Crystal  Space group  Theory  Estimated band gap [eV]
Be7SiN6  Pmm2, no. 25  ML-DFT (r2SCAN)  3.71